Surrogate-model predictions

When a hexagonal ScB₂(112̄0)/tetragonal SrO₂(001) stack is calculated with ML-estimated r²SCAN+rVV10 (remark: this method failed a lab check: work of separation), the work of separation is 5.37 J/m².
When a C40 NbGe₂(101̄0)/tetragonal AlGaAs₂(100) [zincblende (110)] stack is calculated with ML-estimated r²SCAN+rVV10 (remark: this method failed a lab check: work of separation), the work of separation is 1.46 J/m².